| crystal | method | remark | n-type Schottky barrier height [eV] |
|---|---|---|---|
| ScRe2/F-terminated diamond(001) interface | ML-r2SCAN with HSE06 band edges | this method failed a lab check | 0.54 |
| TiNi/O-terminated diamond(001) interface | ML-r2SCAN with HSE06 band edges | this method failed a lab check | 2.90 |
| MgY/ZnO(10-10) interface | ML-r2SCAN with HSE06 band edges | this method failed a lab check | -0.18 |
| LuB2/6H-SiC(000-1) interface | ML-r2SCAN with HSE06 band edges | this method failed a lab check | 0.88 |